Surrogate-model predictions

Calculations on Li on the Ga sublattice immediately neighbouring Zn occupying one Ga site in CuAu-I ordered InGaAs2 (an ordered alloy) with estimated HSE06 yield a binding energy (positive if they attract) (between neutral defects) of 0.17 eV. With ML-r2SCAN, we obtain for vacancy-assisted Sc on Zn sites (with V_Zn) in charge state -1 in zinc-blende ZnS a long-range migration barrier of 1.44 eV. Calculations on diffusing Re interstitials carrying total charge 0 in polar orthorhombic HfO2 with surrogate r2SCAN yield a hopping barrier for long-range diffusion of 2.27 eV. Calculations on a vanadium interstitial complexed with O-site Cl in monoclinic gallium oxide with ML-estimated hybrid DFT (HSE06) yield an association energy for (Cl_O–vanadiumᵢ)³⁺ from Cl_O⁺ + vanadiumᵢ²⁺ (> 0 is attractive) of -0.88 eV. With ML-predicted HSE06, we obtain for a single Lu atom replacing Zr and N substituting for O side by side in monoclinic ZrO2 [P21/c] a binding energy (positive if they attract) (Fermi level at the host's own trapped hole's level) of 1.05 eV. With ML-HSE06, we obtain for Mg in place of one Si atom beside substitutional Al on the Si sublattice in hafnon, HfSiO4 (remark: shallow levels aren't counted) a -2/-3 ionization level above the VBM of 2.16 eV. Calculations on the first-neighbour pair formed by a vacancy on the N sublattice and a single Hf atom replacing Si in β-Si3N4 with ML-HSE06 yield a binding energy of the complex formed via Hf_Si(0) + v_N(-1) → Hf_Si–v_N(-1) of 2.04 eV. Calculations on a complex of iron substituting for magnesium and gallium substituting for magnesium in rock-salt MgO with estimated HSE06 (remark: shallow levels aren't counted) yield a distance of the +1/-1 level below the conduction band of 1.03 eV. With ML-predicted HSE06, we obtain for Nb on the W sublattice adjacent to Li at a site normally held by W in bulk 2H-WS2 (remark: shallow levels aren't counted) a transition level above valence band (-1/-2) of 0.71 eV. With ML-HSE06, we obtain for the Li_Ga-Y_Ga complex in zinc-blende GaP a binding energy when E_F lies at the valence band's top of 0.28 eV. With surrogate HSE06, we obtain for an yttrium atom occupying a calcium site next to a vacant calcium site in fluorite CaF2 (remark: shallow levels aren't counted) a transition level above valence band (0/-1) of 1.51 eV. Calculations on Hf on Zn's site next to Li on Zn's site in wurtzite ZnO [P63mc] with surrogate HSE06 yield a binding energy (positive if they attract) (Hf_Zn(+2) + Li_Zn(-1) → Hf_Zn–Li_Zn(+1)) of 1.11 eV. Calculations on Sn on Si's site next to interstitial vanadium (V, which isn't a vacancy) in 4H-SiC [P63mc] with ML-DFT-HSE06 yield a binding energy (positive if they attract) (between neutral defects) of 0.21 eV. Calculations on a nearest-neighbor pair of a Br_O substitution and As in place of one Ge atom in rutile GeO2 with surrogate HSE06 yield a defect-pair binding energy for As_Ge(-1) + Br_O(+1) → As_Ge–Br_O(0) of 0.96 eV. With estimated HSE06, we obtain for an extra Cu atom between lattice sites with the P_Be substitutional defect as its nearest neighbour in wurtzite BeO a charge-neutral pair binding energy of 3.86 eV. With ML-HSE06, we obtain for a nearest-neighbor pair of interstitial iron and molybdenum substituting for silicon in orthorhombic Si2N2O an energy lowering upon pairing, Mo_Si(0) + Fe_i(+1) → Mo_Si–Fe_i(+1) of 0.58 eV. Calculations on a nearest-neighbor pair of a copper atom at an interstitial site and zirconium at a titanium site in tetragonal SrTiO3 with estimated HSE06 yield a pair binding energy at total charge +1 of -0.1 eV. With ML-estimated HSE06, we obtain for P occupying one O site adjacent to the In vacancy in crystalline InGaZnO4, with Ga and Zn ordered in rows (remark: shallow levels aren't counted) a transition level for +2/+1 relative to the VBM of 2 eV. Calculations on a Ga_C substitution paired with the C vacancy in diamond with surrogate HSE06 yield an equilibrium binding energy at the conduction band's bottom of 6.52 eV. Calculations on the V_Ge-C_i complex in SiGe, ordered as zinc blende (the real alloy is random) with ML-estimated HSE06 yield a stabilization energy of the pair in v_Ge(0) + C_i(0) → v_Ge–C_i(0) of 3.12 eV. Calculations on a Hf_Al substitution paired with Te on the O site in corundum (Al2O3) with surrogate HSE06 (remark: shallow levels aren't counted) yield a thermodynamic charge transition level (+5/+4) from the valence band of 0.18 eV. With ML-HSE06, we obtain for a complex of a Be_Zr substitution and a Cr_i interstitial in zircon-type ZrSiO4 (remark: shallow levels aren't counted) a transition level above valence band (+1/0) of 2.7 eV. Calculations on vacancy-mediated Cl_O (V_O partner), q = +1 in TiO2 [P42/mnm] (rutile) with surrogate HSE06 yield a kinetic barrier to long-range diffusion of 2.34 eV. With ML-HSE06, we obtain for a single N interstitial directly beside substitutional As on the O site in α-quartz SiO2 [P3221] (remark: shallow levels aren't counted) a thermodynamic -1/-2 level above the valence band of 5.68 eV. With ML-HSE06, we obtain for a complex of tantalum replacing an aluminum atom and a Mn_i interstitial in rhombohedral LaAlO3 (remark: shallow levels aren't counted) a +6/+5 level relative to the VBM of 0.63 eV. With ML-HSE06, we obtain for the F_i defect with O substituting for S as its nearest neighbour in 2H-MoS2 [P63/mmc] a binding energy (positive if they attract) (O_S(0) + F_i(-1) → O_S–F_i(-1)) of 0.34 eV. With ML-estimated HSE06, we obtain for interstitial N next to interstitial Na in wurtzite GaN (remark: shallow levels aren't counted) a transition level above valence band (+2/+1) of 1.18 eV. With surrogate HSE06, we obtain for the nearest-neighbour pair of the F-on-Si substitution and the Pd_Si substitutional defect in diamond cubic Si (remark: shallow levels aren't counted) a CBM-referenced depth of ε(+1/0) of 0.5 eV. Calculations on the 1NN complex of the C-on-P substitution with Na substituting for In in zinc-blende InP [F-43m] with ML-HSE06 (remark: shallow levels aren't counted) yield a +1/0 level below the conduction band minimum of 1.28 eV. With ML-r2SCAN, we obtain for diffusing Fe interstitials in the +1 charge state in AlN (wurtzite) a migration barrier of 1.27 eV. Calculations on the F_As substitutional defect as a nearest neighbour of Zn occupying one B site in cubic BAs [F-43m] with estimated HSE06 yield a binding energy (positive if they attract) (F_As(0) + Zn_B(-1) → F_As–Zn_B(-1)) of 1.63 eV. Calculations on Ar interstitial in charge state -2 in Y2O3 [Ia-3] (bixbyite) with surrogate r2SCAN yield a migration barrier of 1.62 eV.